Neural-network predictions for possibly hypothetical materials.

[ML-DFT-r2SCAN] K2Li2HfO4 [C2/m], (11-1) surface: valence band maximum below the vacuum level = 3.62 eV
[ML-r2SCAN+rVV10] K11NaPu2Ge2Se14 [P-1], (001) surface: valence band maximum below the vacuum level = 3.96 eV
[ML-r2SCAN+rVV10] ordered Rb₀.₅Na₀.₅AgCl₂(010) surface [I222]: valence band maximum below the vacuum level = 5.84 eV
[ML-r2SCAN+U] BeSiN₂(110) surface [I4̄2d]: valence band maximum below the vacuum level = 6.45 eV